Values estimated by a neural network for materials that may not exist (not first-principles results):

ML-r2SCAN+rVV10 run on orthorhombic TiGe2(111)/tetragonal TaO2(100) interface finished: contact potential = -0.04 eV
ML-r2SCAN+rVV10 run on rhombohedral HgIn(01-12)/hexagonal Zr5Si3(10-10) interface finished: contact potential = 0.56 eV